ML-r2SCAN+rVV10 predicts that triclinic C₁₆H₁₆Cl₂N₂O₃ in P1̄ has a shear modulus of 6 GPa.

ML-GGA-PBEsol predicts that a tetragonal Fe₂Al₅(001) slab in I4/mmm has an E_surf of 1.2 J/m2.